# Approximate values from a learned model for real and hypothetical materials (not simulated directly)

At the ML-r2SCAN level, bromine in palladium at 500 K shows a ΔG_seg at grain boundaries of -0.8 eV.
According to ML-r2SCAN, triclinic Pb2Cu2Cs3Br7Cl2 (P-1) has a high-frequency dielectric constant ε∞ (r2SCAN) of 4.2.
At the ML-r2SCAN+rVV10 level, orthorhombic Ta2Ba3O7 (Cmmm) shows an estimated VBM–CBM gap of 0.0 eV.
According to ML-r2SCAN, the RuSb/β-Ga2O3(001) interface has an interface energy per unit area of 1.5 J m⁻².
At the ML-r2SCAN, quasi-harmonic to first order level, cubic WTi3N4 (Pm-3m) shows a r2SCAN-calculated average linear thermal expansivity at T = 300 K of 8 ppm/°C.
At the ML-r2SCAN level, cubic InSc4CdSe8 (F-43m) shows a B0 of 60 GPa.
According to an ML model of a learned potential, amorphous Y61Sb39 oxynitride with 25% N has a volumetric mass density of 5.1 g/cc.
At the ML-DD-RSH-CAM level, a Br dopant on an O site (Br_O) in αII-VO5P (remark: further charges may be stable) shows a trap level Et − Ev (+1/0) of 1.7 eV.